Machine-learning estimates, not calculations

CaTi2O4(001) (Cmcm)/Be(10-11) (P6_3/mmc) was studied in estimated r2SCAN+rVV10, where its interfacial work of separation equals 1.8 J/m2.
Within estimated r2SCAN+rVV10, the Ce(001)/TiO2-ended BaTiO3(001) (cubic perovskite structure) interface (remark: this method failed a lab check: a work of adhesion's change between two substrates) is found to have an interfacial work of separation of 2.84 J/m2.
Within estimated r2SCAN+rVV10, the Sr(111)/Li3PO4(010) (lithiophosphate structure) interface (remark: this method failed a lab check: a work of adhesion's change between two substrates) is found to have an interfacial work of separation of 0.44 J/m2.
the Rh(111)/LaScO3(010) (orthorhombic perovskite structure) interface was studied in estimated r2SCAN+rVV10 (remark: this method failed a lab check: a work of adhesion's change between two substrates), where its interfacial work of separation equals 1.58 J/m2.
Within estimated r2SCAN+rVV10, Zr3AlN(010) (Cmcm)/Ti2O(0001) (P-3m1) is found to have an interfacial work of separation of 3.8 J/m2.
Within estimated r2SCAN+rVV10, Cd(0001) (P6_3/mmc)/Hf3Si2(100) (P4/mbm) is found to have an interfacial work of separation of 2.16 J/m2.
Within estimated r2SCAN+rVV10, La2BiO2(101) (I4/mmm)/Pt2Si(101) (I4/mmm) is found to have an interfacial work of separation of 1.78 J/m2.
Rh2O3(001) (Pbcn)/InP(110) (F-43m) was studied in estimated r2SCAN+rVV10, where its interfacial work of separation equals 1.99 J/m2.